Machine-learning estimates, not calculations

crystal; theory; remark; result
Pt6Si5 (001)/BaAu2O4 (100) interface; ML-r2SCAN+rVV10; this method failed a lab check: work of separation; separation work 4.44 J/m²
TbMg (110)/Ca2GeO4 (010) interface; ML-r2SCAN+rVV10; this method failed a lab check: work of separation; separation work 1.25 J/m²
Ta (110)/Nb-terminated Nb2AlC (0001) (211 MAX type); ML-r2SCAN+rVV10; this method has passed no lab check, and failed one on pairs that react; ideal work of separation (W_sep) 5.45 J/m²
BaGeF6 (10-10)/cubic C (100) interface; ML-r2SCAN+rVV10; -; separation work 0.45 J/m²
Pm-3m YZn(100) on R-3 ZnTiO3(0001); ML-r2SCAN+rVV10; this method failed a lab check: work of separation; separation work 2.75 J/m²
ZrIr3 (100)/FeAl3Si2 (001) interface; ML-r2SCAN+rVV10; -; separation work 5.5 J/m²
Bi (0001)/Ti-terminated CaTiO3 (010) (orthorhombic perovskite type); ML-r2SCAN+rVV10; this method failed a lab check: a work of adhesion's change between two substrates; ideal work of separation (W_sep) 0.41 J/m²
PtSn (10-10)/BeF2 (01-11) interface; ML-r2SCAN+rVV10; this method failed a lab check: work of separation; separation work 0.46 J/m²
HfTe3 (001)/NaMgAs (001) interface; ML-r2SCAN+rVV10; this method failed a lab check: work of separation; separation work 0.43 J/m²
Tc (10-10)/ZnSnP2 (100) interface; ML-r2SCAN+rVV10; this method failed a lab check: work of separation; separation work 2.68 J/m²
Zr2InN (10-10)/Si (111) interface; ML-r2SCAN+rVV10; this method failed a lab check: work of separation; separation work 2.23 J/m²
P6/mmm BaAg5(11-21) on Pmmn Cu3Sn(001); ML-r2SCAN+rVV10; -; separation work 1.62 J/m²
Mg (0001)/ZrO2 (100) (polar orthorhombic hafnia structure); ML-r2SCAN+rVV10; this method failed a lab check: a work of adhesion's change between two substrates; ideal work of separation (W_sep) 1 J/m²
Fd-3m Co3O4(100) on Fm-3m CaS(100); ML-r2SCAN+rVV10; -; separation work 1.82 J/m²
Pm-3m YPt3(100) on I-42d MgGeAs2(110); ML-r2SCAN+rVV10; this method failed a lab check: work of separation; separation work 2.79 J/m²
BaMoO3 (110)/YScO3 (001) interface; ML-r2SCAN+rVV10; this method failed a lab check: work of separation; separation work 2.87 J/m²
CaF2 (110)/KTaO3 (100) interface; ML-r2SCAN+rVV10; -; separation work 0.79 J/m²
DyH2 (110)/monoclinic ZrO2 (111) interface; ML-r2SCAN+rVV10; this method failed a lab check: work of separation; separation work 1.35 J/m²
R-3m RbTmO2(0001) on P63mc InN(10-10); ML-r2SCAN+rVV10; -; separation work 0.68 J/m²
MoP2 (021)/TeO2 (100) interface; ML-r2SCAN+rVV10; this method failed a lab check: work of separation; separation work 1.27 J/m²
Pm-3m YMg(111) on Cmcm BaPd(010); ML-r2SCAN+rVV10; -; separation work 1.49 J/m²
PdCoO2 (0001)/BaMoO4 (101) interface; ML-r2SCAN+rVV10; this method failed a lab check: work of separation; separation work 1.19 J/m²
Zr5Ge3 (10-10)/Mo (110) interface; ML-r2SCAN+rVV10; -; separation work 4.62 J/m²
ScPt (111)/Cu2GeTe3 (101) interface; ML-r2SCAN+rVV10; -; separation work 2.15 J/m²
ZnAl2S4 (110)/Ga2AsP (100) [zincblende (110)] interface; ML-r2SCAN+rVV10; -; separation work 0.65 J/m²
LiI (100)/PdSe2 (001) interface; ML-r2SCAN+rVV10; -; separation work 0.36 J/m²
Zr9S2 (001)/TiSe (10-10) interface; ML-r2SCAN+rVV10; -; separation work 2.38 J/m²
MoP (10-11)/SmSI (0001) interface; ML-r2SCAN+rVV10; this method failed a lab check: work of separation; separation work 0.61 J/m²
HfW2 (111)/Cu (111) interface; ML-r2SCAN+rVV10; -; separation work 4.21 J/m²
R3m MoS2(0001) on Fm-3m SrCl2(111); ML-r2SCAN+rVV10; -; separation work 0.21 J/m²
Ti5Si4 (100)/SrBi2O4 (100) interface; ML-r2SCAN+rVV10; this method failed a lab check: work of separation; separation work 1.25 J/m²
ZnGa2Te4 (100)/ZnCl2 (100) interface; ML-r2SCAN+rVV10; -; separation work 0.24 J/m²